# Output of a DFT surrogate for materials that may not exist

Calculations on a Sn<sub>In</sub> center in Ag<sub>2</sub>InGaTe<sub>4</sub> (I-4, tetragonal) with ML-r2SCAN+rVV10 with HSE06 band edges (remark: further charges may be stable) yield a transition level above valence band (+1/0) of 0.85 eV.